# Values estimated by a neural network for known or invented materials (not calculations)

Calculations on the (100) surface of SrNb2O6 (Pbam) (from the bulk band edges) with ML-r²SCAN yield an ionization energy of 6.8 eV.
With ML-HSE06, we obtain for the (010) surface of Mg2YSbO6 (P21/c) (from the bulk band edges) an ionization energy of 7.9 eV.
With ML-HSE06, we obtain for the (1-10) face of triclinic F14KrMg2Ti2 (P-1) (from the bulk band edges) an ionization energy of 11.3 eV.
With ML-HSE06, we obtain for the (100) surface of CsTlP2S6 (Imm2) (from the bulk band edges) an ionization energy of 6.2 eV.
Calculations on the (100) surface of Co5H16Cl2MgO9As2 (P-1) (from the bulk band edges) with ML-r2SCAN+rVV10 yield an ionization energy of 5.1 eV.
Calculations on the (100) face of orthorhombic Mg2S3Zn (Imm2) (from the bulk band edges) with ML-r²SCAN yield an ionization energy of 6.6 eV.
With ML-r²SCAN, we obtain for the (112) face of monoclinic AgMgO6Pd (C2/c) (from the bulk band edges) an ionization energy of 6.8 eV.
With ML-r²SCAN, we obtain for the (101) surface of SrGe2 (Pnma) (from the bulk band edges) an ionization energy of 3.7 eV.
With ML-HSE06, we obtain for the (001) face of monoclinic LiO8Sr3 (P2_1/c) (from the bulk band edges) an ionization energy of 5.3 eV.
With ML-r²SCAN, we obtain for the (210) face of orthorhombic Al2Ba3N4 (Pnma) (from the bulk band edges) an ionization energy of 2.2 eV.
With ML-HSE06, we obtain for the (010) face of double perovskite GdO6RuSr2 (from the bulk band edges) an ionization energy of 6.4 eV.
With ML-HSE06, we obtain for the (001) face of orthorhombic CaO4S (Pnma) (from the bulk band edges) an ionization energy of 9.0 eV.
With ML-r²SCAN, we obtain for the (001) face of monoclinic GaO4V (C2/m) (from the bulk band edges) an ionization energy of 7.3 eV.
With ML-r²SCAN, we obtain for the (332) face of cubic Ag3La3Sb4 (I-43d) (from the bulk band edges) an ionization energy of 4.3 eV.
Calculations on the (110) face of orthorhombic BaF4OW (Pbcm) (from the bulk band edges) with ML-HSE06 yield an ionization energy of 4.7 eV.
With ML-r²SCAN, we obtain for the (100) surface of SrZrO3 (I4/mcm) (from the bulk band edges) an ionization energy of 6.4 eV.
With ML-r2SCAN+U, we obtain for the (100) face of monoclinic MnO10P2V2 (P2_1/c) (from the bulk band edges) an ionization energy of 7.2 eV.
With ML-r²SCAN, we obtain for the (111) face of monoclinic Ba2BiO6Ta (from the bulk band edges) an ionization energy of 5.1 eV.
With ML-r2SCAN+rVV10, we obtain for the (120) surface of Cs2RbVTe3Se (Pmn21) (from the bulk band edges) an ionization energy of 4.2 eV.
With ML-r2SCAN+rVV10, we obtain for the (10-14) surface of GeAs2Se4 (R-3m) (from the bulk band edges) an ionization energy of 4.9 eV.
With ML-r2SCAN+rVV10, we obtain for the (100) face of tetragonal GaInTe4Zn (I-4) (from the bulk band edges) an ionization energy of 5.7 eV.
With ML-r²SCAN, we obtain for the (100) face of monoclinic PRuS (P2_1/c) (from the bulk band edges) an ionization energy of 5.6 eV.
Calculations on the (131) face of monoclinic BiCeLi2Se4 (P2/m) (from the bulk band edges) with ML-HSE06 yield an ionization energy of 4.9 eV.
With ML-r²SCAN, we obtain for the (001) face of orthorhombic AsMg2N3 (Imm2) (from the bulk band edges) an ionization energy of 4.6 eV.
With ML-r2SCAN+U, we obtain for the (010) face of triclinic BiCaMnO6Y (P-1) (from the bulk band edges) an ionization energy of 5.4 eV.
Calculations on the (100) face of triclinic Bi4MgO8 (P-1) (from the bulk band edges) with ML-HSE06 yield an ionization energy of 5.1 eV.
With ML-HSE06, we obtain for the (010) face of orthorhombic K3O4Sb (Pmn2_1) (from the bulk band edges) an ionization energy of 5.0 eV.
Calculations on the (10-14) surface of Nd2CoFeO6 (R-3) (from the bulk band edges) with ML-HSE06 (remark: 4f levels left out) yield an ionization energy of 6.9 eV.
Calculations on the (001) surface of NbV2Zn2GaO11 (P-1) (from the bulk band edges) with ML-r2SCAN+U yield an ionization energy of 7.8 eV.
With ML-r²SCAN, we obtain for the (121) face of orthorhombic HfO3Sr (Imma) (from the bulk band edges) an ionization energy of 6.5 eV.
Calculations on the (001) face of orthorhombic N3ScTiV (Imm2) (from the bulk band edges) with ML-r²SCAN yield an ionization energy of 3.1 eV.
With ML-r²SCAN, we obtain for the (20-1) face of monoclinic As2O9Zr2 (C2/m) (from the bulk band edges) an ionization energy of 8.3 eV.